Learned estimates of DFT results for materials that may not exist.

an ML model of the study of adsorption in HSE06+D4 (starting from r²SCAN's structures) gives a rhombohedral HfFeCo2(0001) slab [R-3m, No. 166] an adsorption energy E_ads of OH calculated using HSE06 with the D4 dispersion correction of -1.8 eV.
ML-r²SCAN+rVV10 with HSE06 band edges predicts that Ni substituting for As (Ni_As) in tetragonal BaGe2As2 [P42mc, No. 105] (remark: further charges may be stable) has a transition level ε(+1/0) measured from the VBM of 0.0 eV.
ML-r²SCAN+U gives triclinic CuNiCr2O8 [P-1, No. 2] a formation energy per atom of -1.4 eV/atom.
ML-r²SCAN+rVV10 with HSE06 band edges predicts that the interface between Os(0001) and wolframite-structured InTaO4(−111) has a Schottky barrier to the conduction band of 2.2 eV.